* Ti2TaZn6 (space group P6/mmm): ML-r2SCAN meta-GGA ħω_p 3.4 eV
* Y$_{3}$Pd$_{5}$Pt (space group Imma): ML-r2SCAN meta-GGA ħω_p 3.2 eV
* HfPtZn$_{2}$ (space group Fm-3m): ML-r2SCAN meta-GGA ħω_p 4.1 eV
* TaPt$_{3}$ (space group Pm-3m): ML-r2SCAN meta-GGA ħω_p 4.3 eV
* Y$_{6}$Cu$_{5}$Bi (space group Cmmm): ML-r2SCAN meta-GGA ħω_p 3.1 eV
* Sc$_{3}$V$_{3}$Sn$_{5}$ (space group P6$_{3}$/mmc): ML-r2SCAN meta-GGA ħω_p 1.5 eV
* V$_{4}$Ge$_{2}$CN (space group P-3m1): ML-r2SCAN meta-GGA ħω_p 4.0 eV
* TiMo (space group Pm-3m): ML-r2SCAN meta-GGA ħω_p 8.1 eV
* TiMoAu (space group Pmm2): ML-r2SCAN meta-GGA ħω_p 3.6 eV
* Mn2AlCo2NiGe4 (space group Immm): ML-r2SCAN meta-GGA ħω_p 2.9 eV
* ZrNb$_{14}$Co$_{4}$CuIr$_{12}$ (space group P-3m1): ML-r2SCAN meta-GGA ħω_p 2.8 eV
* Sc$_{2}$AlZn$_{3}$Pd$_{2}$Au$_{4}$ (space group C2/m): ML-r2SCAN meta-GGA ħω_p 4.7 eV
* Ba4Eu4P2Pt (space group C2/m): ML-r2SCAN meta-GGA ħω_p 0.8 eV
* BaAgN (space group P4$_{2}$/mmc): ML-r²SCAN+rVV10 ħω_p 1.4 eV
* Ca9Ti3Te5Ir12 (space group Pm-3m): ML-r²SCAN+rVV10 ħω_p 3.1 eV
* Co8Si2As3P3 (space group I4mm): ML-r2SCAN meta-GGA ħω_p 3.2 eV
* IrMg$_{3}$B$_{2}$ (space group C2/m): ML-r2SCAN meta-GGA ħω_p 3.8 eV
* Cu$_{2}$AuBi (space group Pnma): ML-r2SCAN meta-GGA ħω_p 4.1 eV
* YMg$_{2}$Fe$_{9}$ (space group P4/mmm): ML-r2SCAN meta-GGA ħω_p 3.7 eV
* TiRuTa2 (space group Pnma): ML-r2SCAN meta-GGA ħω_p 2.9 eV
* Sc$_{2}$Rh$_{2}$Au (space group P4/mbm): ML-r2SCAN meta-GGA ħω_p 3.8 eV
* Ba4HfIn6Pt11 (space group C2/c): ML-r2SCAN meta-GGA ħω_p 2.7 eV
* Ca$_{3}$B$_{2}$SbPdRh$_{2}$ (space group P1): ML-r2SCAN meta-GGA ħω_p 2.7 eV
* Pr$_{4}$ScS$_{4}$ (space group I4/m): ML-r2SCAN meta-GGA ħω_p 3.0 eV
* SrPdSn$_{11}$ (space group C2/m): ML-r2SCAN meta-GGA ħω_p 4.5 eV
* EuTe2P2 (space group P63/mmc): ML-r²SCAN+rVV10 ħω_p 1.9 eV
* HfMnZn$_{4}$ (space group F-43m): ML-r2SCAN meta-GGA ħω_p 3.0 eV
* ZrNbGa$_{6}$ (space group P4/mmm): ML-r2SCAN meta-GGA ħω_p 3.3 eV
* TiMo$_{2}$Al$_{2}$C$_{2}$ (space group P-3m1): ML-r2SCAN meta-GGA ħω_p 3.6 eV
* tetragonal Sn3ReTa4 (space group I4/mcm): ML-r2SCAN meta-GGA ħω_p 2.4 eV
* TiTaGe$_{2}$Sb$_{2}$ (space group P4mm): ML-r2SCAN meta-GGA ħω_p 3.1 eV
* SiZr$_{2}$Mg$_{6}$ (space group P6/mmm): ML-r2SCAN meta-GGA ħω_p 3.6 eV